TlNa2InCl6 (Cc) was studied in ML-r2SCAN+rVV10, where its effective mass of holes equals 3.7 m₀.
BaLa2H4Cl4 (Pnma) was studied in ML-r2SCAN, where its effective mass of holes equals 2.45 m₀.
Within ML-r2SCAN, SrCoF5 (P-3m1) is found to have an effective mass of holes of 18.2 m₀.
Within ML-r2SCAN+U, Ca(TaO)2(AsO4)2·4H2O (P1) is found to have an effective mass of holes of 8.3 m₀.
BaNbO3F·2H2O (P-1) was studied in ML-r2SCAN+rVV10, where its effective mass of holes equals 8.1 m₀.
Within ML-r2SCAN+rVV10, RbLuGeHI5 (Cc) is found to have an effective mass of holes of 1.41 m₀.
Within ML-r2SCAN+rVV10, Ba2YGaS5 (Cmc21) is found to have an effective mass of holes of 1.37 m₀.
Ac3La3Cu4Hg2O18 (C2/c) was studied in ML-r2SCAN, where its effective mass of holes equals 1.66 m₀.
Within ML-r2SCAN+rVV10, LaGaSe2 (C2) is found to have an effective mass of holes of 0.37 m₀.
Be4Zn3As2P2F2 (P63) (carriers: holes) was studied in ML-HSE06 with spin-orbit coupling where it matters, averaged at 300 K, over all directions, where its ⟨m_h*⟩ (HSE06) equals 0.39 m₀.
ordered Zn0.5Cd0.5BiSbS5 (P-4) was studied in ML-r2SCAN, where its effective mass of holes equals 1.96 m₀.
Within ML-r2SCAN+rVV10, K2RbInBr4 (P2/m) is found to have an effective mass of holes of 4.2 m₀.
Within ML-r2SCAN, Na2MgS2 (Ibam) is found to have an effective mass of holes of 1.97 m₀.
Within ML-r2SCAN+rVV10, C3H5LiO4 (P21/c) is found to have an effective mass of holes of 9.4 m₀.
Te6H8SrN6O8 (P-1) was studied in ML-r2SCAN+rVV10, where its effective mass of holes equals 2.72 m₀.
Na3MoF7 (Cm) was studied in ML-r2SCAN+U, where its effective mass of holes equals 25.3 m₀.
Within ML-r2SCAN+rVV10, Ac2O2S (P63mc) is found to have an effective mass of holes of 1.90 m₀.
Sr2YSbO6 (Fm-3m) was studied in ML-r2SCAN, where its effective mass of holes equals 2.09 m₀.
Within ML-r2SCAN+rVV10, CrZrSbO6 (P-31c) is found to have an effective mass of holes of 6.7 m₀.
Within ML-r2SCAN+rVV10, YAl3S6 (P21/m) is found to have an effective mass of holes of 1.05 m₀.
SrGeV2O8 (P-3) was studied in ML-r2SCAN, where its effective mass of holes equals 3.01 m₀.
Within ML-r2SCAN+rVV10, K2TcI4Cl2 (P2) is found to have an effective mass of holes of 1.45 m₀.
CuTiTaO5 (Pnma) was studied in ML-r2SCAN, where its effective mass of holes equals 9.9 m₀.
Within ML-r2SCAN, Ba3RaLa2Ce4Gd6O24 (P21/c) is found to have an effective mass of holes of 3.3 m₀.
Within ML-r2SCAN+rVV10, Ba9Ca3As8P4 (P-62m) is found to have an effective mass of holes of 0.92 m₀.
Within ML-r2SCAN+rVV10, Rb6Te2Se (Immm) is found to have an effective mass of holes of 7.8 m₀.
Within ML-r2SCAN, H2MgPd2O6 (C2/m) is found to have an effective mass of holes of 2.88 m₀.
Within ML-r2SCAN, Rb2CeUN4 (P-3m1) is found to have an effective mass of holes of 1.44 m₀.
Y3BiS6 (R3) was studied in ML-r2SCAN, where its effective mass of holes equals 1.32 m₀.
K2InF5 (C2/c) was studied in ML-r2SCAN, where its effective mass of holes equals 17.6 m₀.
Within ML-r2SCAN, BaAc2O4 (Cmcm) is found to have an effective mass of holes of 2.48 m₀.
Within ML-r2SCAN+rVV10, Sr2Mg2As3 (C2/m) is found to have an effective mass of holes of 0.57 m₀.